Machine-learning estimates, not calculations

Calculations on the complex formed by Si-site vanadium and a Cu interstitial defect in 4H-SiC in P6_3mc, no. 186 with ML-predicted HSE06 yield a pair binding energy ((vanadium_Si–Cu_i)²⁻ formed from vanadium_Si⁻ + Cu_i⁻, energy released on pairing) of 0.51 eV.

With ML-HSE06, we obtain for an Ag–Be defect pair (Ag_Hf–Be_Hf) in m-HfO2 a pair binding energy ((Ag_Hf–Be_Hf)⁴⁻ formed from Ag_Hf²⁻ + Be_Hf²⁻, energy released on pairing) of 0.05 eV.